Learned estimates of DFT results for known or invented materials (not first-principles results)

Task: estimate the ML-HSE06 result for a-Si29.2Mg7.3O59N4.4 (remark: a learned potential made the glass).
Answer: estimated gap with tail states 5.02 eV

Q: What does ML-r2SCAN+rVV10 with HSE06 band edges give for KMgF3(100) on a cubic ZrO2(110) substrate?
A: The valence offset (film less substrate) is -3.10 eV.

Q: What does ML-r2SCAN give for amorphous titanium-phosphorus-nitrogen (20 at.% Ti, 13 at.% P and 67 at.% N) (remark: a learned potential made the glass; the modulus is about 15% above a fully relaxed glass's)?
A: The Young's modulus is 132 GPa.

Q: What does ML-r2SCAN give for the (031) face of Zn9Ni2Ca3 (Immm, #71)?
A: The work function is 3.43 eV.

Task: estimate the ML-HSE06 result for a S-on-Ca antisite in ZrBi2CaS6 (P21/m, #11) (remark: further charges may be stable).
Answer: transition level above valence band (+1/0) 0.53 eV

Q: What does ML-r2SCAN give for Ca/Nb site exchange in Nb2Ca2S7 (Fdd2, #43) (charge: 0)?
A: The energy to exchange two nearby atoms is 2.13 eV.

Q: What does ML-r2SCAN give for Ga5CsS8 (C2/m, #12)?
A: The mean electron effective mass is 0.45 electron masses.

Task: estimate the ML-r2SCAN result for Ag3SiF7 (Cm, #8).
Answer: hole mass 9.1 m_e

Q: What does ML-r2SCAN with HSE06 band edges give for a B-on-O substitution in WCu2O4 (P-1, #2) (remark: further charges may be stable)?
A: The transition level above valence band (0/-1) is 1.04 eV.

Task: estimate the ML-r2SCAN+rVV10 result for the N-terminated ε-Fe2N-type Ta2N(11−21)–Bi(0001) interface (remark: this method failed a lab check).
Answer: work of separation 0.67 J/m²

Task: estimate the ML-r2SCAN result for BaZn3Ga2 (C2/m).
Answer: estimated band gap 0.00 eV

Q: What does ML-r2SCAN+rVV10 with HSE06 band edges give for SrF2(111) on an YCrO3(110) substrate?
A: The valence offset (film less substrate) is -3.81 eV.

Q: What does ML-r2SCAN+rVV10 give for H28C28BrN3O4F6 (P-1, #2)?
A: The hole mass is 15.9 m_e.

Task: estimate the ML-r2SCAN result for Ga2MnSi3 (P2, #3).
Answer: plasma frequency 2.16 eV

Task: estimate the ML-r2SCAN with HSE06 band edges result for a H vacancy defect in cotunnite-type BaH2 (remark: further charges may be stable).
Answer: transition level above valence band (+1/0) 2.77 eV

Q: What does ML-r2SCAN give for In5AuCo6 (Cmmm, #65)?
A: The plasma frequency is 3.01 eV.

Task: estimate the ML-HSE06+D3 result for Sn3As2Te6 (R-3m).
Answer: estimated band gap 0.16 eV

Q: What does ML-r2SCAN give for VAuTb (Pnma, #62)?
A: The plasma frequency is 1.80 eV.

Task: estimate the ML-r2SCAN result for a neutral O vacancy defect in UCa2O5 (C2/c, #15) (O-rich).
Answer: formation energy 4.58 eV

Task: estimate the ML-r2SCAN with HSE06 band edges result for a Be-on-B substitution in BaZnBO3F (P-6, #174) (remark: further charges may be stable).
Answer: transition level above valence band (+1/0) 0.80 eV

Q: What does ML-r2SCAN give for the (100) face of SbIr7Pb2O7 (P-1, #2)?
A: The surface energy is 0.49 J/m².

Q: What does ML-r2SCAN with hybrid band edges give for the a-Ti0.8Ga0.2O1.9/WSe2 monolayer heterojunction (remark: a learned potential made the glass; this method failed a lab check)?
A: The electron barrier is -0.20 eV.

Task: estimate the ML-r2SCAN+rVV10 with HSE06 band edges result for B6O(0001) on a Zn2PN3(100) substrate.
Answer: valence offset (film less substrate) 0.09 eV

Task: estimate the ML-HSE06 result for Cs4Hg3Cl10 (C2/c).
Answer: estimated band gap 3.17 eV

Task: estimate the ML-r2SCAN result for a neutral N vacancy in YAm4N5 (P31m) (N-rich).
Answer: formation energy 1.49 eV

Task: estimate the ML-r2SCAN+rVV10 result for Pt(111) on TaN(10−11) (ε-TaN structure) (remark: this method failed a lab check).
Answer: work of separation 3.95 J/m²

Q: What does ML-r2SCAN+rVV10 give for Cd4LiSe4S4 (F-43m, #216)?
A: The shear modulus is 9.6 GPa.

Task: estimate the ML-r2SCAN+rVV10 result for a-Ge15.5Hf10.9Si4.9Al3.9O57.7N7.1 (remark: a learned potential made the glass).
Answer: density 5.56 g/cm³

Task: estimate the ML-r2SCAN+rVV10 result for a-SiB0.444C0.241N0.167 (density 2.042 g/cm³) (remark: a learned potential made the glass).
Answer: formation energy 0.21 eV/atom

Task: estimate the ML-r2SCAN+rVV10 result for cubic GaN(110) with a Sn(100) overlayer (remark: this method failed a lab check).
Answer: work of separation 1.26 J/m²

Q: What does ML-r2SCAN with HSE06 band edges give for a Sc5Pb3/ZnO(10-10) Schottky contact (remark: this method failed a lab check)?
A: The electron barrier is -0.32 eV.

Q: What does ML-r2SCAN give for a Ti3AlC2/diamond(111) Schottky contact?
A: The interface energy is 0.44 J/m².